Estimates for ideal, clean interfaces

Crystal, Functional, Remark, Work of separation [J m-2]
PrPt2(110) on a Li2Te(110) substrate, ML-r2SCAN+rVV10, this method failed a lab check: work of separation, 1.13
Ni2In3(10-10) on a NaBr(100) substrate, ML-r2SCAN+rVV10, this method failed a lab check: work of separation, 0.4
Co2MnSi(111) on a V3Si(100) substrate, ML-r2SCAN+rVV10, -, 4.9
VIr3(110) on a LiNbO3(11-20) substrate, ML-r2SCAN+rVV10, this method failed a lab check: work of separation, 2.35
CrO2(100) on a VNi3(101) substrate, ML-r2SCAN+rVV10, -, 3.35
NbGa3(001) on an Ir3Si(001) substrate, ML-r2SCAN+rVV10, -, 5.17
P-3m1 SrMg2As2(0001) on Cmc21 Ca3Ti2O7(100), ML-r2SCAN+rVV10, -, 1.35
interface between Sc(0001) and TaN-terminated Ta2N(10−11) (ε-Fe2N type), ML-r2SCAN+rVV10, "this method has passed no lab check, and failed one on pairs that react", 3.48
Cu3Au(111) on Si-ended Mo5Si3(110) (W5Si3 structure), ML-r2SCAN+rVV10, "this method has passed no lab check, and failed one on pairs that react", 2.68
PtCoO2(01-12) on a Mg2NF(101) substrate, ML-r2SCAN+rVV10, this method failed a lab check: work of separation, 0.97
P6/mmm SrPd5(0001) on Fm-3m Pb(111), ML-r2SCAN+rVV10, -, 2.7
FeAl6(111) on a TiSi(001) substrate, ML-r2SCAN+rVV10, -, 2.44
Imm2 Cu2GeTe3(010) on Fm-3m YB12(110), ML-r2SCAN+rVV10, -, 1.57
interface between Ca(001) and GeO2(110) (rutile structure), ML-r2SCAN+rVV10, this method failed a lab check: a work of adhesion's change between two substrates, 2.59
bcc W(110) on a Ti3Ge(110) substrate, ML-r2SCAN+rVV10, -, 4.36
P6/mmm NbAu2(10-11) on P-31m CdAs2O6(10-10), ML-r2SCAN+rVV10, this method failed a lab check: work of separation, 2.69